ML estimates for real and hypothetical materials (not calculations)

Formula	Symmetry	Theory	Remark	Result
Y₅Mo₂C₇	Cmmm	ML-r²SCAN	-	bulk modulus B 141 GPa
(HfO₂)₀.₅₆₇(SiO₂)₀.₄₀₂(K₂O)₀.₀₃₁ glass	-	ML-r2SCAN+rVV10	a learned potential made the glass	elastic modulus 95 GPa
1L MoSi₂N₄ contacted by cadmium(101̄0)	-	ML-r2SCAN+rVV10 with HSE06 band edges	this method failed a lab check	n-type Schottky barrier 0.32 eV
Sc₂Ta₃WC₅(011̄5)	R3̄m	an ML model of the study of adsorption in HSE06+D4 (starting from r2SCAN+rVV10's structures)	-	E_ads of CO (HSE06+D4) -2.61 eV